Properties predicted by machine learning for possibly hypothetical materials (not simulated directly):

Ra₇EuZr₂Ti₆O₂₄ (space group R3m) by ML-r²SCAN => magnetisation 0.14 T
Ni₂HfZrS₆ (space group R3̄m) by ML-r²SCAN+rVV10 => interband ε2 (1.25 eV) 9
C₀.₄₆H₀.₂₉B₀.₂₅ glass (2.234 g/cc) by ML-r²SCAN+rVV10 (remark: a learned potential made the glass; the potential biases the coordination) => mean coordination 4
Al₃S₈ (space group R3̄) by ML-r²SCAN => isochoric specific heat at 298 K 0.71 J/(g K)